Estimated by a model fitted to DFT

When R-3m HgIn(11-20) on P21/m Nb2Se3(10-1) is calculated with surrogate r2SCAN+rVV10, the work of separation W$_{sep}$ is 0.65 J m⁻². We ran surrogate r2SCAN+rVV10 on Be(0001) on Sr-ended SrMoO3(001) (cubic perovskite structure) (remark: this method has passed no lab check, and failed one on pairs that react) and found that its work of separation W$_{sep}$ is 1.33 J m⁻². We ran surrogate r2SCAN+rVV10 on P63/mmc Mg(10-11) on P21/m HfTe3(001) and found that its work of separation W$_{sep}$ is 0.92 J m⁻². When Rb$_{2}$Se(110) (Fm$\bar{3}$m) covered by Ti$_{3}$SiC$_{2}$(0001) (P6$_{3}$/mmc) is calculated with surrogate r2SCAN+rVV10 (remark: this method failed a lab check: work of separation), the work of separation W$_{sep}$ is 1.09 J m⁻². We ran surrogate r2SCAN+rVV10 on P4/mmm FePt(001) on P63/mmc MoS2(0001) (remark: this method failed a lab check: work of separation) and found that its work of separation W$_{sep}$ is 1.79 J m⁻². When MnSb(10$\bar{1}$0) (P6$_{3}$/mmc) covered by Li(111) (Im$\bar{3}$m) is calculated with surrogate r2SCAN+rVV10, the work of separation W$_{sep}$ is 1.96 J m⁻². We ran surrogate r2SCAN+rVV10 on P4/nmm NdSF(001) on Fm-3m SnF3(100) and found that its work of separation W$_{sep}$ is 0.55 J m⁻². We ran surrogate r2SCAN+rVV10 on AgTcO$_{4}$(112) (I4$_{1}$/a) covered by Si(111) (Fd$\bar{3}$m) and found that its work of separation W$_{sep}$ is 2.32 J m⁻².